Crystal	Functional	φBn [eV]
Al(111)/Mg-terminated KMgF₃(001) interface	ML-r²SCAN+rVV10 with HSE06 band edges	3.66
Cd(0001)/MgF₂(101) interface	ML-r²SCAN+rVV10 with HSE06 band edges	2.63